Estimates from a network trained on simulations.

We ran ML-r2SCAN+rVV10 with HSE06 band edges on Pm-3m ScPt3(111) on F-43m CdSe(110) (remark: this method failed a lab check) and found that its φ_Bn is -0.2 eV.